Calculated results with some random noise added

Task: estimate the approximate HSE06 result for a nearest-neighbor pair of a N_C substitution and a N atom occupying a C site in diamond.
Answer: binding energy (positive if they attract) (between neutral defects) 3.69 eV

Task: estimate the approximate HSE06 result for the Mg_Zr-Ti_Zr pair in baddeleyite (ZrO2) (remark: the host may rearrange around Mg_Zr–Ti_Zr(+1); the host may rearrange around Mg_Zr(+1)).
Answer: binding energy (positive if they attract) (Mg_Zr(+1) + Ti_Zr(0) → Mg_Zr–Ti_Zr(+1)) 0.11 eV

Q: What does approximate HSE06 give for the F_N-V_Ga complex in alpha-GaN?
A: The (+1/0) level measured from the valence band maximum is 0.15 eV.

Task: estimate the approximate HSE06 result for interstitial potassium diffusion in GaAs (F-43m) (zinc-blende, charge +1).
Answer: long-range migration barrier (in all three dimensions) 1.17 eV

Q: What does approximate HSE06 give for substitutional O on the C sublattice beside O at a C site in 4H-SiC?
A: The binding energy associated with O_C(0) + O_C(0) → O_C–O_C(0) is 1.07 eV.

Q: What does approximate HSE06 give for a complex of one In atom in place of a host Si atom and one Cu atom in an interstitial position at nearest-neighbour separation in silicon?
A: The charge-neutral pair binding energy is 1.29 eV.

Q: What does approximate r2SCAN give for N_O with a neighbouring V_O in the -1 charge state in bixbyite Y2O3 (remark: At the highest saddle the closed shell isn't the lowest electronic state)?
A: The migration energy (in all three dimensions) is 2.33 eV.

Q: What does approximate HSE06 give for Sn on the Ga sublattice adjacent to a single H interstitial in β-Ga2O3 (C2/m)?
A: The reaction energy gain for Sn_Ga(+1) + H_i(+1) → Sn_Ga–H_i(+2) is -0.35 eV.

Task: estimate the approximate HSE06 result for the first-neighbour pair formed by H at an interstitial site and In at a site normally held by Cd in zinc-blende CdTe.
Answer: neutral complex dissociation energy 0.47 eV

Q: What does approximate HSE06 give for Al at a Zn site paired with a H interstitial in crystalline InGaZnO4, with Ga and Zn ordered in rows?
A: The pair binding energy (Al_Zn(+1) + H_i(+1) → Al_Zn–H_i(+2)) is -0.48 eV.

Task: estimate the approximate r2SCAN result for cobalt hopping via vacancies in TiSi2 (Fddd) (C54, on Ti's site, paired with a vacancy of Ti) (remark: The search reached its limit of time before it had tried every likely hop, so a lower path is likelier than usual).
Answer: activation energy for migration (along [1 -1 0]) 3.91 eV

Q: What does approximate HSE06 give for interstitial manganese diffusion in Si3N4 (P63/m) (β-phase, charge 0, unpaired electrons: 3)?
A: The migration enthalpy (along [0 0 1]) is 0.26 eV.

Q: What does approximate HSE06 give for substitutional Sc on the Hf site immediately neighbouring one Si atom in place of a host Hf atom in monoclinic HfO2 (P21/c) (remark: some electrons of Sc_Hf–Si_Hf(-3) may be the host's own; some electrons of Si_Hf(-2) may be the host's own)?
A: The binding energy of the pair in charge state -3 is 0.12 eV.

Task: estimate the approximate r2SCAN result for migration of interstitial Fe in Ge (Fd-3m) (diamond-cubic, charge 0, unpaired electrons: 2) (remark: The search reached its limit of time before it had tried every likely hop, so a lower path is likelier than usual; By the program's test, r2SCAN's top is a crossing of two electronic states, and not a smooth saddle).
Answer: migration barrier (in all three dimensions) 0.42 eV

Task: estimate the approximate HSE06 result for the nearest-neighbour pair of one Si atom in place of a host Al atom and B occupying one Al site in wurtzite AlN.
Answer: binding energy (positive if they attract) (B_Al(0) + Si_Al(+1) + e⁻ → B_Al–Si_Al(0)) 0.8 eV

Q: What does approximate HSE06 give for the nearest-neighbour configuration of F on the S sublattice and Ta at a site normally held by Mo in 2H-MoS2 (P63/mmc)?
A: The binding energy when E_F lies at the valence band's top is 0.94 eV.